Neural-network predictions for known or invented materials (not first-principles results).

When the Ni–Pt exchange defect in NiPt₃Si₄ (P2₁/m) (charge: 0) is calculated with ML-r²SCAN, the energy to exchange two nearby atoms is -0.03 eV.